Approximate values from a learned model for real and hypothetical materials (not simulated directly)

Q: What does ML-r²SCAN give for V6Zn7 [P21/c]?
A: The mean sound velocity v_m is 3.44 km/s.

Q: What does ML-r2SCAN, of the electrons alone, at long wavelengths give for K₂LiVO₄ [C2/m]?
A: The double refraction is 0.026.

Q: What does ML-r2SCAN+rVV10 give for Sr₄P₂O [I4mm]?
A: The stiffness coefficient c66 is 33.6 GPa.

Q: What does ML-r2SCAN+U give for CaNiB₄O₈ [R3m]?
A: The hole effective mass along the c axis is 9.5 m_e.

Task: estimate the ML-r²SCAN result for As₆LiRh₂ [C2/m] (remark: probably metallic, and in good metals electrons carry most of the heat).
Answer: amorphous limit of the lattice thermal conductivity 0.86 W/m-K

Q: What does ML-r²SCAN give for In₂SbMo₃O₈ [Pna2₁]?
A: The interband contribution to ε_2 at 1.25 eV is 3.88.

Task: estimate the ML-r2SCAN + SOC result for VO(NbO₄) [P2₁/c].
Answer: valence-band spin-splitting energy 0.00 meV

Task: estimate the ML-r2SCAN+rVV10 result for Cu₃PSe₂S₂ [P4̄2₁m].
Answer: mean sound velocity v_m 2.88 km/s

Q: What does ML-HSE06 + SOC give for the In₀.₃₇₅Ga₀.₆₂₅P₀.₂₅Sb₀.₇₅/In₀.₃₁₂₅Al₀.₆₈₇₅As₀.₃₇₅Sb₀.₆₂₅ heterojunction, coherently strained to (001)-oriented InP?
A: The predicted E_g(In₀.₃₇₅Ga₀.₆₂₅P₀.₂₅Sb₀.₇₅) is 0.535 eV.

Task: estimate the ML-r²SCAN result for Pd₄VSi₃ [Pm].
Answer: optical reflectivity R at 633 nm 51.7 %

Q: What does ML-r²SCAN give for ScCuSe [P4/nmm]?
A: The heat of formation with spin-orbit effects included is -1.01 eV/atom.

Q: What does ML-HSE06 give for SrMn₃(P₂O₇)₂ [P2₁/c]?
A: The double refraction is 0.014.

Task: estimate the ML-r²SCAN result for KNa₂TlF₆ [R3].
Answer: stiffness coefficient c12 35 GPa

Q: What does ML-r²SCAN give for CuAu₃Al₂ [Cmmm]?
A: The reflectivity at the dip wavelength is 62.2 %.

Q: What does ML-r²SCAN give for HfMg₁₅Zr₂CoNiSb₄ [P3̄m1]?
A: The interband contribution to ε_2 at 0.75 eV is 26.2.

Task: estimate the ML-r²SCAN result for La3Ti2Pb4 [C2/m].
Answer: Re(ε) at 633 nm 6.2

Q: What does ML-r²SCAN give for Mo₂Mn₃Au [R3̄m]?
A: The spin polarization at the Fermi level is 1 %.

Q: What does ML-r²SCAN give for RhPd2Bi4 [C2/m]?
A: The ω_p,min is 3.93 eV.

Task: estimate the ML-r2SCAN+U result for ZnVSi₂O₆ [C2/c].
Answer: log-log slope of magnetic moment versus volume 0.12

Task: estimate the ML-r²SCAN result for Nb₁₄RhCu [Cmmm].
Answer: minimum unscreened plasma energy over polarizations 4.34 eV

Task: estimate the ML-r2SCAN+U result for Fe₂O₃(0001) [R3̄c].
Answer: occupied surface-state energy relative to the VBM 0.251 eV

Task: estimate the ML-r²SCAN result for BaMg₃In₂ [P312].
Answer: CIE 1976 lightness 81.7

Task: estimate the ML-r2SCAN+rVV10 shifted to the HSE06 gap result for KAl2GeAs [P2/m].
Answer: n (E ∥ c, λ = 589 nm) 3.60

Task: estimate the ML-r²SCAN result for LiGaO₂ [R3̄m].
Answer: width of the largest phonon bandgap 0 cm⁻¹